Surrogate-model predictions for possibly hypothetical materials (not first-principles results)

With ML-r2SCAN+rVV10, we obtain for K2MgNp2S6 in C2 (at 300 K) a lattice thermal diffusivity of 1.39 mm²/s.

With ML-r2SCAN+rVV10, we obtain for Ga2Mg2Se5 in P-3m1 (calculated at 300 K) a lattice thermal diffusivity of 3.33 mm²/s.